# Neural-network predictions for materials that may not exist (not first-principles results)

ML-HSE06 run on amorphous germanium yttrium oxide (Ge0.78Y0.22O1.89) (remark: a learned potential made the glass) finished: predicted electronic gap counting tail states = 4.7 eV
ML-HSE06 run on amorphous Al52La48 oxynitride with 20% N (remark: a learned potential made the glass) finished: predicted electronic gap counting tail states = 3.9 eV
ML-r2SCAN run on a-Al-La-O (cation ratio Al:La = 62:38) (remark: a learned potential made the glass) finished: predicted electronic gap counting tail states = 4.1 eV
ML-r²SCAN+D3 run on a-S-Sb-Si (37 at.% Sb and 15 at.% Si, balance S) (remark: a learned potential made the glass) finished: predicted E_gap (excl. tail states) = 1.6 eV
ML-HSE06 run on a-Ge-Se-Si-Te (30 at.% Se, 19 at.% Si and 11 at.% Te, balance Ge) (remark: a learned potential made the glass) finished: predicted E_gap (excl. tail states) = 1.6 eV
ML-r²SCAN+D3 run on a-S-Ge-Al-As (22 at.% Ge, 13 at.% Al and 3 at.% As, balance S) (remark: a learned potential made the glass) finished: predicted E_gap (excl. tail states) = 2.3 eV
ML-r2SCAN run on amorphous strontium titanium tantalum silicon oxide (Ti/(Sr+Ti+Ta+Si) = 0.36, Ta/(Sr+Ti+Ta+Si) = 0.15, Si/(Sr+Ti+Ta+Si) = 0.09) (remark: a learned potential made the glass) finished: predicted electronic gap counting tail states = 3.5 eV
ML-r²SCAN+D3 run on a-S-Si-As (15 at.% Si and 12 at.% As, balance S) (remark: a learned potential made the glass) finished: predicted E_gap (excl. tail states) = 2.5 eV
ML-HSE06 run on amorphous As43Sc30Al27 oxide (remark: a learned potential made the glass) finished: predicted electronic gap counting tail states = 5.0 eV
ML-r2SCAN run on amorphous Sr46Al35Si19 oxide (remark: a learned potential made the glass) finished: predicted electronic gap counting tail states = 3.9 eV
ML-r2SCAN run on amorphous aluminum silicon magnesium yttrium oxide (Si/(Al+Si+Mg+Y) = 0.31, Mg/(Al+Si+Mg+Y) = 0.25, Y/(Al+Si+Mg+Y) = 0.1) (remark: a learned potential made the glass) finished: predicted electronic gap counting tail states = 4.3 eV
ML-r2SCAN run on amorphous magnesium silicon aluminum scandium oxide (Si/(Mg+Si+Al+Sc) = 0.31, Al/(Mg+Si+Al+Sc) = 0.17, Sc/(Mg+Si+Al+Sc) = 0.05) (remark: a learned potential made the glass) finished: predicted electronic gap counting tail states = 4.2 eV
ML-HSE06 run on amorphous silicon tantalum oxide (Si0.79Ta0.21O2.105) (remark: a learned potential made the glass) finished: predicted electronic gap counting tail states = 5.5 eV
ML-r2SCAN run on amorphous Si97Sc3 oxynitride with 8% N (remark: a learned potential made the glass) finished: predicted electronic gap counting tail states = 4.1 eV
ML-HSE06 run on amorphous Si67Al26Ta7 oxynitride with 12% N (remark: a learned potential made the glass) finished: predicted electronic gap counting tail states = 4.5 eV
ML-r2SCAN run on amorphous Ge86Sr14 oxide (remark: a learned potential made the glass) finished: predicted electronic gap counting tail states = 3.5 eV